Properties predicted by machine learning for possibly hypothetical materials

According to ML-r2SCAN+rVV10 with HSE06 band edges, hexagonal MoSe2(0001) with a cubic CdTe(111)B overlayer has a valence band offset E_v(CdTe) − E_v(MoSe2) of 0.44 eV.

At the ML-r2SCAN+rVV10 with HSE06 band edges level, tetragonal WO3(001) with a tetragonal SnO2(100) overlayer shows a valence band offset E_v(SnO2) − E_v(WO3) of -0.15 eV.